ML-DFT (r2SCAN) predicts that amorphous Si38Sn36Ta26 oxide (remark: a learned potential made the glass) has a formation energy of -2.6 eV per atom. ML-DFT (r2SCAN) predicts that amorphous La40Al23Si23Mo14 oxide (remark: a learned potential made the glass) has a formation energy of -3.2 eV per atom. ML-r2SCAN+D3 gives a-Se0.52Sn0.48 (remark: a learned potential made the glass) a formation energy of -0.3 eV per atom. ML-r2SCAN+D3 predicts that a-S0.36Sb0.32Te0.17Ge0.1As0.05 (remark: a learned potential made the glass) has a formation energy of -0.1 eV per atom. ML-DFT (r2SCAN) predicts that melt-quenched amorphous Si₂₉.₅Mg₈.₈O₄₉.₃N₁₂.₃ (remark: a learned potential made the glass) has a formation energy of -2.5 eV per atom. ML-r2SCAN+D3 predicts that a-Pt0.36Ge0.34Te0.26Se0.04 (remark: a learned potential made the glass) has a formation energy of -0.7 eV per atom. ML-r2SCAN+D3 gives a-Se0.42Ge0.41As0.17 (remark: a learned potential made the glass) a formation energy of -0.1 eV per atom. ML-r2SCAN+D3 predicts that a-As0.35Sb0.3S0.2Si0.1Te0.05 (remark: a learned potential made the glass) has a formation energy of -0.1 eV per atom. ML-DFT (r2SCAN) predicts that a-Mg0.38Y0.25Ge0.2La0.17O1.41 (remark: a learned potential made the glass) has a formation energy of -3.1 eV per atom. ML-r2SCAN+D3 gives a-Se0.87Ta0.13 (remark: a learned potential made the glass) a formation energy of -0.2 eV per atom. ML-DFT (r2SCAN) gives a-Si0.51Ti0.41Mg0.08O1.92 (remark: a learned potential made the glass) a formation energy of -2.9 eV per atom. ML-DFT (r2SCAN) gives amorphous Ta75Se25 oxide (remark: a learned potential made the glass) a formation energy of -2.5 eV per atom. ML-DFT (r2SCAN) gives a-Si0.63La0.21Ta0.16O1.98 (remark: a learned potential made the glass) a formation energy of -3.1 eV per atom. ML-DFT (r2SCAN) gives amorphous As oxynitride with 33% N (remark: a learned potential made the glass) a formation energy of -1.2 eV per atom. ML-DFT (r2SCAN) predicts that a-Si0.59Sr0.34Sc0.07O1.63 (remark: a learned potential made the glass) has a formation energy of -3.1 eV per atom. ML-r2SCAN+D3 gives a-Te0.41Se0.28Sb0.12As0.1Ga0.09 (remark: a learned potential made the glass) a formation energy of -0.1 eV per atom. ML-r2SCAN+D3 gives a-Se0.69Si0.2Te0.11 (remark: a learned potential made the glass) a formation energy of -0.2 eV per atom. ML-DFT (r2SCAN) gives amorphous S43Mg43Sr14 oxynitride with 20% N (remark: a learned potential made the glass) a formation energy of -2.4 eV per atom. ML-DFT (r2SCAN) predicts that amorphous silicon tantalum yttrium oxynitride (Si0.91Ta0.05Y0.04O1.337N0.446) (remark: a learned potential made the glass) has a formation energy of -2.4 eV per atom. ML-r2SCAN+D3 predicts that a-Te0.52As0.28Si0.11Sb0.09 (remark: a learned potential made the glass) has a formation energy of 0.1 eV per atom. ML-DFT (r2SCAN) predicts that amorphous silicon yttrium oxynitride (Si0.57Y0.43O1.604N0.121) (remark: a learned potential made the glass) has a formation energy of -3.2 eV per atom. ML-DFT (r2SCAN) predicts that amorphous gallium titanium tantalum oxynitride (Ga0.46Ti0.28Ta0.26O1.358N0.361) (remark: a learned potential made the glass) has a formation energy of -2.3 eV per atom. ML-r2SCAN+D3 predicts that amorphous As34Ga9Se49Te8 (remark: a learned potential made the glass) has a formation energy of -0.1 eV per atom. ML-DFT (r2SCAN) gives a-Si0.54Sr0.32Y0.07Al0.07O1.61 (remark: a learned potential made the glass) a formation energy of -3.2 eV per atom. ML-r2SCAN+D3 gives a-S0.37Se0.31Sb0.23Si0.09 (remark: a learned potential made the glass) a formation energy of -0.3 eV per atom. ML-DFT (r2SCAN) gives a-Y0.42Sc0.28Si0.25Ti0.05O1.65 (remark: a learned potential made the glass) a formation energy of -3.5 eV per atom. ML-DFT (r2SCAN) gives amorphous As52Ta36Sr12 oxide (remark: a learned potential made the glass) a formation energy of -2.5 eV per atom. ML-DFT (r2SCAN) predicts that a-(SiO₂)₀.₇₅(SrO)₀.₂₂(TiO₂)₀.₀₃ (remark: a learned potential made the glass) has a formation energy of -3.0 eV per atom. ML-r2SCAN+D3 gives a-Te0.77Ga0.17Ge0.06 (remark: a learned potential made the glass) a formation energy of -0.1 eV per atom. ML-r2SCAN+D3 gives a-Se0.49Ge0.47Si0.04 (remark: a learned potential made the glass) a formation energy of -0.1 eV per atom. ML-DFT (r2SCAN) gives amorphous magnesium aluminum oxynitride (Mg0.56Al0.44O0.61N0.407) (remark: a learned potential made the glass) a formation energy of -2.1 eV per atom. ML-r2SCAN+D3 predicts that a-S0.69Ge0.31 (remark: a learned potential made the glass) has a formation energy of -0.2 eV per atom.